{"compound": "In7Bi4TlS18", "space_group": "Pm, no. 6", "system": "Pb_Tl defect, in the growth that favours it most", "method": "ML-r2SCAN with HSE06 band edges", "remark": "further charges may be stable", "defect formation energy with E_F halfway between the VBM and CBM [eV]": 0.14}
{"compound": "Cd4Si6Hg2As3P9", "space_group": "C2", "system": "Si vacancy, in the growth that favours it most", "method": "ML-r2SCAN with HSE06 band edges", "remark": "further charges may be stable", "defect formation energy with E_F halfway between the VBM and CBM [eV]": 1.92}